Estimates for ideal, clean interfaces

estimated r²SCAN+rVV10 run on Pm3̄m ThTe(110)/P6₃/mmc Tc(0001) finished: work of separation = 2.94 J/m²
estimated r²SCAN+rVV10 run on Pm3̄m HoTl(111)/Pm3̄m MgAg(111) finished: work of separation = 1.95 J/m²
estimated r²SCAN+rVV10 run on I4/m Ta₄N₅(100)/Cmcm LaRh(010) finished: work of separation = 2.36 J/m²
estimated r²SCAN+rVV10 run on Cmc21 ZrGeTe4(010) on P63mc ZnO(10-10) finished: work of separation = 0.31 J/m²